Neural-network predictions for known or invented materials (not calculations).

[ML-r2SCAN meta-GGA] Ga7Sr3W (space group No. 63): maximum Drude plasma frequency = 3.04 eV
[ML-r2SCAN meta-GGA] GaIr2Pd (space group P63mc): maximum Drude plasma frequency = 5.97 eV
[ML-r2SCAN+rVV10] Sr3La2Mg4Zn2 (space group P-3m1): maximum Drude plasma frequency = 2.70 eV
[ML-r2SCAN meta-GGA] Al2Au6Ge2Sr (space group No. 12): maximum Drude plasma frequency = 5.51 eV